A fitted model's guesses for real and hypothetical materials (not calculations)

| formula | symmetry | functional | remark | result |
|---|---|---|---|---|
| amorphous Y60Sr32Si8 | - | ML-r²SCAN | a learned potential made the glass | formation energy -0.01 eV/atom |
| tetragonal ordered MgSi$_{0.5}$Sn$_{0.5}$AsP | I-4 | ML-r²SCAN+rVV10 | - | shear modulus 30.3 GPa |
| ZrNi$_2$Si$_2$–ZnO(000-1) interface | - | ML-r²SCAN with HSE06 band edges | this method failed a lab check | electron barrier -0.14 eV |
| triclinic Rb$_3$As$_4$OBr$_2$Cl$_4$F$_7$ | P1 | ML-HSE06 | - | static dielectric constant 6.7 |